Surrogate-model predictions

Crystal, Method, Remark, Result
W₅Si₃(100) on top of BeS(100), ML-estimated r2SCAN+rVV10, this method failed a lab check: work of separation, ideal work of separation (W_sep) 1.8 J/m²
HfMo₂(100) on top of TbHg(100), ML-estimated r2SCAN+rVV10, -, ideal work of separation (W_sep) 4.1 J/m²
Ir(111) on LiTaO3(11−20) (lithium niobate structure), ML-estimated r2SCAN+rVV10, this method failed a lab check: a work of adhesion's change between two substrates, separation work 1.4 J/m²
BaAg₅(0001) on top of Li(100), ML-estimated r2SCAN+rVV10, -, ideal work of separation (W_sep) 1.6 J/m²